# Output of a DFT surrogate for known or invented materials (not calculations)

ML-r²SCAN+rVV10 run on film of rubidium auride (110) (Pm-3m) on tellurium dioxide (110) (P41212) (remark: this method failed a lab check) finished: W_sep = 0.8 J/m2
ML-r²SCAN, quasi-harmonic to first order run on Hf2IrSi in Amm2, #38 finished: direction-averaged linear expansion coefficient αL(300 K) computed with the r2SCAN functional = 8 ×10⁻⁶ K⁻¹